Predictions of a model fitted to DFT:

When Ca2Sc6V2Pd22W5 [P21/c, no. 14] is calculated with ML-r²SCAN, the formation energy is -0.5 eV per atom.

We ran ML-r²SCAN on Zn5O4Cl2 [Ibam, no. 72] and found that its formation energy is -1.5 eV per atom.